According to ML-r²SCAN, Al3Sr/amorphous HfO2 (remark: a learned potential made the glass; this method failed a lab check) has an effective work function of 3.28 eV.
According to ML-r²SCAN, Mo3V on amorphous HfO2 with 7 O/nm² between them (remark: a learned potential made the glass; this method failed a lab check) has an effective work function of 4.33 eV.
At the ML-r²SCAN level, Ru3Ga/amorphous SiO2 (remark: a learned potential made the glass; this method failed a lab check) shows an effective work function of 4.44 eV.
At the ML-r²SCAN level, V3Al/amorphous SiO2 (remark: a learned potential made the glass; this method failed a lab check) shows an effective work function of 3.97 eV.
According to ML-r²SCAN, crystalline Nb3WC4/amorphous ZrO2 (remark: a learned potential made the glass; this method failed a lab check) has an effective work function of 4.05 eV.
At the ML-r²SCAN level, HfSn on amorphous ZrO2 (remark: a learned potential made the glass; this method failed a lab check) shows an effective work function of 3.74 eV.
At the ML-r²SCAN level, crystalline TaMo on amorphous HfSiO4 (remark: a learned potential made the glass; this method failed a lab check) shows an effective work function of 4.23 eV.
At the ML-r²SCAN level, crystalline Hf3WN4/amorphous Al2O3 (remark: a learned potential made the glass; this method failed a lab check) shows an effective work function of 4.87 eV.
According to ML-r²SCAN, crystalline Hf/amorphous HfSiO4 (remark: a learned potential made the glass; this method failed a lab check) has an effective work function of 3.88 eV.
At the ML-r²SCAN level, Hf3Tl/amorphous SiO2 (remark: a learned potential made the glass; this method failed a lab check) shows an effective work function of 3.94 eV.
At the ML-r²SCAN level, BaRu on amorphous Al2O3 (remark: a learned potential made the glass; this method failed a lab check) shows an effective work function of 3.27 eV.
According to ML-r²SCAN, Lu3Cr/amorphous SiO2 (remark: a learned potential made the glass; this method failed a lab check) has an effective work function of 3.31 eV.